# Values estimated by a neural network for real and hypothetical materials (not calculations)

## CrSnV3Te8 (R3m)
ML-r²SCAN+rVV10 results
Debye temperature: 209 K

## C15F11IrOSe2 (#9)
ML-r²SCAN+SOC results
conduction spin splitting: 0 meV

## RbLuO2(10-14)/SrSb2O6(10-11) interface
ML-r²SCAN+rVV10 with HSE06 band edges results
conduction offset (film less substrate): 2.3 eV

## SrIBr (Pnma)
ML-r²SCAN and r²SCAN+rVV10 results
highest polar longitudinal frequency: 168 cm-1